Read every value below as a machine-learned estimate of what the stated method would give, not as a calculation or measurement. Some random noise has been added.

Q: What is the ML-hybrid DFT (HSE06) binding energy of the complex for neutral pair from neutral constituents (positive means attraction) for the Ni–vacancy pair in α-Ge? A: 0.9 eV.
For reference, the ML-hybrid DFT (HSE06) interstitial trapping energy (energy before capture minus energy after, neutral charge states throughout) for one hafnium atom in an interstitial position trapped by a cluster of one C substituted next to a vacancy in diamond cubic silicon is 5.1 eV.
The binding energy of the complex (positive = bound) for neutral defects for an iron interstitial defect paired with a substitutional beryllium dopant (Fe$_{\mathrm{i}}$–Be$_{\mathrm{Ge}}$) in diamond-cubic Ge, according to ML-hybrid DFT (HSE06), is 1.54 eV.
The ML-hybrid DFT (HSE06) functional places the binding energy (positive if they attract) (between neutral defects) for a substitutional Ni impurity adjacent to N in an interstitial position in diamond cubic Si (Fd$\bar{3}$m) at 1.38 eV.
Within ML-hybrid DFT (HSE06), the binding energy of the added interstitial for an extra carbon atom between lattice sites added to the vacancy-dopant cluster Bi2V in germanium (remark: all defects neutral) comes to 2.76 eV.
Question: For a vacancy whose nearest neighbours include one Ge and two Te in diamond cubic Si (Fd-3m), what is the total complex binding energy (summed formation energies of the neutral constituents minus that of the neutral cluster) in ML-hybrid DFT (HSE06)? Answer: 6.5 eV.
Question: For the dopant-decorated vacancy Sn2V in elemental silicon after capturing the tantalum interstitial, what is the interstitial binding energy (relative to the existing neutral cluster and a distant neutral interstitial, positive if bound) in ML-hybrid DFT (HSE06)? Answer: 2.72 eV.
